At the ML-r2SCAN+SOC level, BaSr3Sb2As2S10 (P-1) shows a spin-splitting coefficient α_CB of 0.0000 eV Å.

According to ML-r2SCAN+SOC, Sr16Sb5As5I2 (P-1) has a spin-splitting coefficient α_CB of 0.0000 eV Å.

According to ML-r2SCAN+SOC, LaS2NO8 (C2/m) has a spin-splitting coefficient α_CB of 0.0000 eV Å.

According to ML-r2SCAN+SOC, the thorium tin oxide ThSnO4 (C2/m) has a spin-splitting coefficient α_CB of 0.0000 eV Å.